Estimated by a model fitted to DFT

Task: estimate the surrogate HSE06 result for a B_C substitution paired with a Mg_Si substitution in 4H-SiC (remark: shallow levels aren't counted).
Answer: transition level for 0/-1 relative to the VBM 0.86 eV

Q: What does ML-estimated HSE06 give for an extra Ni atom between lattice sites directly beside the N_O substitutional defect in monoclinic HfO2 in P21/c (remark: shallow levels aren't counted)?
A: The transition level above valence band (+1/0) is 2.86 eV.